Learned estimates of DFT results for real and hypothetical materials (not calculations).

Mg<sub>4</sub>AuAl (R-3m, No. 166); ML-DFT-r2SCAN; interband contribution to ε<sub>2</sub> at 5 eV 2.5
Y<sub>5</sub>SiTe<sub>5</sub> (C2/c, No. 15); ML-r²SCAN+rVV10; interband contribution to ε<sub>2</sub> at 5 eV 9
Pd<sub>2</sub>AgSe<sub>3</sub> (P2<sub>1</sub>/m, No. 11); ML-r²SCAN+rVV10; interband contribution to ε<sub>2</sub> at 5 eV 5.3
VInCu4Ni10W10 (I4/mmm); ML-DFT-r2SCAN; interband contribution to ε<sub>2</sub> at 5 eV 12
LaGaSiIr<sub>2</sub> (P4/nmm, No. 129); ML-DFT-r2SCAN; interband contribution to ε<sub>2</sub> at 5 eV 8.3
Ti2Al15Si12Ag2Au5 (C2/c); ML-DFT-r2SCAN; interband contribution to ε<sub>2</sub> at 5 eV 8.2
ONiAu (C2/m, No. 12); ML-DFT-r2SCAN; interband contribution to ε<sub>2</sub> at 5 eV 5.4
BaAl<sub>3</sub>P<sub>2</sub> (C2/m, No. 12); ML-DFT-r2SCAN; interband contribution to ε<sub>2</sub> at 5 eV 9